ML-DFT-r2SCAN gives YMgO2F [R3m, No. 160] (temperature: 300) a direction-averaged phonon thermal conductivity of the isotopically pure crystal at 300 K from the Boltzmann transport equation with r2SCAN of 14.6 W/m·K.
ML-r2SCAN+rVV10 with HSE06 band edges predicts that W(110) deposited on LaPO4(001) has a barrier height Φ_Bn of 2.98 eV.
ML-DFT-HSE06 predicts that AgGe2TeN2 [R3, No. 146] has a predicted E_g of 0.47 eV.
ML-DFT-r2SCAN gives the (0001) face of Ti6Au6OsAl [R-3, No. 148] a surface formation energy of 1.32 J m-2.
ML-DFT-r2SCAN predicts that Pr2IrPt3 [R-3m, No. 166] has a plasma energy ħω_p of 3.66 eV.
ML-DFT-r2SCAN gives Cd4PrO6 [R-3c, No. 167] a formation energy per atom of -1.60 eV atom⁻¹.
ML-DFT-r2SCAN predicts that K2W3O9(TeO3) [I2_12_12_1, No. 24] has a m_h of 5.3 m0.
ML-r2SCAN+rVV10 predicts that KHgSn [C2/m, No. 12] has a predicted E_g of 0.00 eV.
ML-r2SCAN+rVV10 predicts that C15H12N2O2S [P2_1, No. 4] has a G of 5.2 GPa.
ML-r2SCAN+rVV10 with HSE06 band edges gives an Al(111) contact on AlInN2(010) [wurtzite (10-10)] (remark: this method failed a lab check) a barrier height Φ_Bn of 0.45 eV.
ML-r2SCAN with HSE06 band edges gives MoNi3 on O-terminated diamond(110) (remark: this method failed a lab check) a barrier height Φ_Bn of 3.60 eV.
ML-DD-RSH-CAM gives Re on Sn's site in SnTe [Pnma] (remark: further charges may be stable) a (0/−1) thermodynamic transition level above the valence band edge of 0.40 eV.